Surrogate-model predictions

At the estimated r2SCAN+rVV10 level, Cmcm YSi(001) on I41/amd Sn(110) shows a work of separation of 1.65 J/m².
According to estimated r2SCAN+rVV10, P63/mmc Be(0001) on C2/c BiVO4(110) (remark: this method failed a lab check: work of separation) has a work of separation of 0.96 J/m².
At the estimated r2SCAN+rVV10 level, the cubic LaRh2(110)/tetragonal cadmium tin arsenide (110) interface (remark: this method failed a lab check: work of separation) shows a work of separation of 2.23 J/m².
At the estimated r2SCAN+rVV10 level, the orthorhombic dinickel germanide (101)/tetragonal indium(101) interface shows a work of separation of 2.12 J/m².
According to estimated r2SCAN+rVV10, a zirconium(0001)/titanium disilicide (111) (C54 structure) stack (remark: this method has passed no lab check, and failed one on pairs that react) has a work of separation of 3.71 J/m².
According to estimated r2SCAN+rVV10, the tetragonal chromium dioxide (101)/cubic MgAu(110) interface has a work of separation of 2.32 J/m².
According to estimated r2SCAN+rVV10, the tetragonal tin(100)/cubic rubidium hydride (110) interface (remark: this method failed a lab check: work of separation) has a work of separation of 0.55 J/m².
At the estimated r2SCAN+rVV10 level, Cmcm Sr2Ta2O7(010) on Fm-3m NiO(100) shows a work of separation of 1.17 J/m².
At the estimated r2SCAN+rVV10 level, Pm-3m FeNi3(110) on Pnma Co2Si(001) shows a work of separation of 5.52 J/m².
At the estimated r2SCAN+rVV10 level, I4/mcm Fe2B(001) on R-3c TeO3(01-12) (remark: this method failed a lab check: work of separation) shows a work of separation of 5.03 J/m².
At the estimated r2SCAN+rVV10 level, the orthorhombic zinc chloride (010)/orthorhombic iron diphosphide (101) interface shows a work of separation of 0.74 J/m².
At the estimated r2SCAN+rVV10 level, the orthorhombic dinickel silicide (001)/hexagonal lanthanum(0001) interface shows a work of separation of 3.24 J/m².
At the estimated r2SCAN+rVV10 level, the orthorhombic zirconium pentatelluride (010)/hexagonal niobium disilicide (10-10) interface shows a work of separation of 1.23 J/m².
According to estimated r2SCAN+rVV10, the orthorhombic Zr2Se(010)/cubic platinum(111) interface has a work of separation of 4.62 J/m².
According to estimated r2SCAN+rVV10, the tetragonal molybdenum disilicide (001)/hexagonal nickel arsenide (10-10) interface has a work of separation of 1.94 J/m².
At the estimated r2SCAN+rVV10 level, Fm-3m Co(100) on R-3m NiCl2(0001) (remark: this method failed a lab check: work of separation) shows a work of separation of 0.22 J/m².